Surrogate-model predictions

Task: estimate the estimated r2SCAN+rVV10 result for the tetragonal zirconia-type ZrO2(001)–Na(110) interface (remark: this method failed a lab check: a work of adhesion's change between two substrates).
Answer: work of interfacial separation per unit area 0.75 J/m²

Task: estimate the estimated r2SCAN+rVV10 result for Cu3TaSe4(100) [P-43m] on a NdS2(100) [P21/c] substrate.
Answer: interface separation energy 0.93 J/m²

Task: estimate the estimated r2SCAN+rVV10 result for Pmmn TaNi3(001) on Fm-3m Pb(111).
Answer: interface separation energy 2.63 J/m²

Task: estimate the estimated r2SCAN+rVV10 result for LaPb3(110) [Pm-3m] on a Fe3Al2Si4(010) [Cmcm] substrate.
Answer: interface separation energy 2.22 J/m²

Q: What does estimated r2SCAN+rVV10 give for Ag(111) [Fm-3m] on a CsCl(110) [Pm-3m] substrate (remark: this method failed a lab check: work of separation)?
A: The interface separation energy is 0.39 J/m².

Q: What does estimated r2SCAN+rVV10 give for AuSn(0001) [P63/mmc] on a Hf3Si2(110) [P4/mbm] substrate?
A: The interface separation energy is 3.62 J/m².

Task: estimate the estimated r2SCAN+rVV10 result for PrB6(111) [Pm-3m] on a Ca2SnO4(010) [Pbam] substrate (remark: this method failed a lab check: work of separation).
Answer: interface separation energy 1.71 J/m²

Task: estimate the estimated r2SCAN+rVV10 result for TiSi(110) [Pnma] on a LaMg3(100) [Fm-3m] substrate.
Answer: interface separation energy 2.2 J/m²

Q: What does estimated r2SCAN+rVV10 give for HgF2(110) [Fm-3m] on a MnF2(100) [P42/mnm] substrate?
A: The interface separation energy is 0.71 J/m².

Task: estimate the estimated r2SCAN+rVV10 result for Co2MnGa(100) [Fm-3m] on an AgAuF4(100) [I4/mcm] substrate (remark: this method failed a lab check: work of separation).
Answer: interface separation energy 3.56 J/m²

Task: estimate the estimated r2SCAN+rVV10 result for the rutile-type SiO2(110)–Pt3Sn(111) interface (remark: this method failed a lab check: a work of adhesion's change between two substrates).
Answer: work of interfacial separation per unit area 0.63 J/m²

Task: estimate the estimated r2SCAN+rVV10 result for NdCd(100) [Pm-3m] on a K(110) [Im-3m] substrate.
Answer: interface separation energy 0.7 J/m²

Q: What does estimated r2SCAN+rVV10 give for ScRh3(100) [Pm-3m] on a CaTiO3(010) [Pnma] substrate (remark: this method failed a lab check: work of separation)?
A: The interface separation energy is 2.59 J/m².

Task: estimate the estimated r2SCAN+rVV10 result for Ni3Ge(110) [Pm-3m] on a NdCd(100) [Pm-3m] substrate.
Answer: interface separation energy 3.91 J/m²

Q: What does estimated r2SCAN+rVV10 give for HfO2(100) [Pca21] on a CaWO4(001) [I41/a] substrate?
A: The interface separation energy is 2.46 J/m².

Q: What does estimated r2SCAN+rVV10 give for Sr(0001) [P63/mmc] on a WSi2(101) [I4/mmm] substrate?
A: The interface separation energy is 2.25 J/m².